# Machine-learning estimates for materials that may not exist

When NbPd4Zn4 (R-3m) is calculated with ML-DFT (r2SCAN), the bulk elastic modulus is 155 GPa.
We ran ML-r2SCAN+rVV10 on orthorhombic TaAuTl2S4 (Fddd, #70) and found that its bulk elastic modulus is 25.0 GPa.
When La3Ag2 (P4/mbm) is calculated with ML-DFT (r2SCAN), the bulk elastic modulus is 43.8 GPa.
When rhombohedral TaZr3Ge4 (R-3m, #166) is calculated with ML-DFT (r2SCAN), the bulk elastic modulus is 133 GPa.
We ran ML-DFT (r2SCAN) on trigonal Ir2AlO6 (P321, #150) and found that its bulk elastic modulus is 266 GPa.
When tetragonal IrRh15Si8 (P-42m, #111) is calculated with ML-DFT (r2SCAN), the bulk elastic modulus is 245 GPa.
When tetragonal IrRh8Ru2V (I4/mmm, #139) is calculated with ML-DFT (r2SCAN), the bulk elastic modulus is 295 GPa.
When monoclinic Y6GeP2Se3 (C2/m, #12) is calculated with ML-DFT (r2SCAN), the bulk elastic modulus is 81 GPa.
We ran ML-DFT (r2SCAN) on tetragonal Ce4PS4 (I4/m, #87) and found that its bulk elastic modulus is 59 GPa.
We ran ML-DFT (r2SCAN) on RaMg7Si24 (Cmme) and found that its bulk elastic modulus is 76 GPa.
When rhombohedral V6SnO12 (R-3, #148) is calculated with ML-DFT (r2SCAN), the bulk elastic modulus is 218 GPa.
When monoclinic Si8H4Co3N7 (C2/c, #15) is calculated with ML-r2SCAN+rVV10, the bulk elastic modulus is 86 GPa.
When hexagonal SnGaCu6 (P-6m2, #187) is calculated with ML-DFT (r2SCAN), the bulk elastic modulus is 136 GPa.
When hexagonal Cu3Al4Mg10LaBa (P6/mmm, #191) is calculated with ML-DFT (r2SCAN), the bulk elastic modulus is 52 GPa.
We ran ML-r2SCAN+rVV10 on LiHfFeAs (F-43m) and found that its bulk elastic modulus is 150 GPa.
We ran ML-r2SCAN+U on YW2P6 (P-1) and found that its bulk elastic modulus is 132 GPa.